Estimates from a network trained on simulations for known or invented materials.

crystal  symmetry  case  method  remark  result
pyrochlore thulium dititanate  -  substitutional Mg on the Tm site  ML-DD-RSH-CAM  further charges may be stable; 4f levels left out  E(−/0) - E_VBM 1.33 eV
triclinic MgSn(BO3)2  P-1, #2  -  ML-r²SCAN  -  hole mass 3.8 m0
MnFeSi2O6  C2/c  -  ML-r²SCAN  -  r2SCAN-calculated ε_inf 3.35
triclinic W13O33  P1, #1  -  ML-r2SCAN+U  -  hole mass 3.4 m0
Pd3Sr on amorphous ZrO2 with 4.5 O/nm² between them  -  -  ML-r²SCAN  a learned potential made the glass  work of separation with slabs frozen at the interface geometry 3.04 J/m²
cubic CsTiBO4(100) surface  F-43m, #216  -  ML-r²SCAN  -  ionization potential (IP) 5.95 eV
monoclinic InZr2S4(100) surface  P2/m, #10  -  ML-RPBE  -  H adsorption energy (RPBE) 1.07 eV
amorphous As16S50Se34  -  -  ML-r²SCAN  a learned potential made the glass  static relative permittivity 7.02
tetragonal Ga2SiSe  I-42d, #122  substitutional B on the Si site  ML-HSE  further charges may be stable  E(−/0) - E_VBM 0.01 eV
B2P2O7F2  R-3  -  ML-HSE  -  predicted E_g 9.11 eV
elemental silver  -  dilute Pd impurity  ML-r²SCAN  -  heat of solution ΔH_sol from the pure element -0.22 eV
amorphous hafnium zirconium oxynitride (Hf0.94Zr0.06O0.348N1.101)  -  -  ML-r2SCAN+rVV10  a learned potential made the glass  ΔE_f -2.22 eV atom⁻¹